Surrogate-model predictions

crystal	theory	remark	ideal work of separation [J m-2]
hexagonal Zr5Si3(10-10)/trigonal Co2AlSi2(01-11) interface	ML-predicted r2SCAN+rVV10	-	3.4
cubic ScS(100)/monoclinic Pd7Se2(10-1) interface	ML-predicted r2SCAN+rVV10	-	2.18
hexagonal Be(10-10)/rhombohedral MoS2(0001) interface	ML-predicted r2SCAN+rVV10	this method failed a lab check: work of separation	0.45
hexagonal Nb3Se4(10-10)/orthorhombic Co2Si(001) interface	ML-predicted r2SCAN+rVV10	-	1.86